Formula & Space group & System & Functional & Remark & Result \\
\hline
non-crystalline Te0.71Si0.14Se0.11Sb0.04 & - & - & ML-r2SCAN+D3 & a learned potential made the glass & formation energy per atom 0.0 eV/atom \\
LaDyO2Cl2 & No. 11 & - & ML-hybrid DFT (HSE06) & 4f levels left out & predicted band gap 6.0 eV \\
Re2P on AlAs(001) & - & - & ML-r2SCAN with HSE06 band edges & this method failed a lab check & n-type SBH 0.9 eV \\
W with As in solid solution (800 K) & - & - & ML-DFT (r2SCAN) & - & grain-boundary segregation free energy ΔG_seg -1.8 eV \\
non-crystalline Se0.51Ta0.3S0.19 & - & - & ML-DFT (r2SCAN) & a learned potential made the glass & εs 16 \\
CaY7Ag6As & Cmmm & - & ML-DFT (r2SCAN) & - & modulus of rigidity 28 GPa \\
Pnma SrCaGe(100) on I4/mmm KAgO(110) & - & - & ML-r2SCAN+rVV10 & this method failed a lab check & work of separation 0.9 J/m2 \\
K2PO2N & Cmcm & P and N on each other's sites, charge: 0 & ML-DFT (r2SCAN) & - & total energy change on exchanging the positions of two nearby atoms 7.0 eV \\
Sc5Cr3O12 & No. 11 & (012) surface plane & ML-r2SCAN+U & - & IP 5.1 eV \\
Pr4Te3H13C15N5 & No. 62 & - & ML-r2SCAN+rVV10 & - & CBM effective mass 1.8 m₀ \\
amorphous P25Se75 & - & - & ML-r2SCAN+rVV10 & a learned potential made the glass & Young's modulus (Y) 14 GPa \\
RbNa3MgSi3P2O14 & No. 7 & - & ML-DFT (r2SCAN) & - & electronic part of the relative permittivity at the r²SCAN level 2.3 \\